crystal & method & remark & per-atom formation energy [eV/atom] \\
\hline
amorphous Nb58Si42 oxide & ML-r²SCAN+rVV10 & a learned potential made the glass & -2.88 \\